Estimated by a model fitted to DFT

ML-r2SCAN+rVV10 predicts that Ca(100) (Fm$\bar{3}$m)/LaMg$_{2}$(100) (Fd$\bar{3}$m) has an ideal work of separation (W$_{sep}$) of 1.25 J m⁻².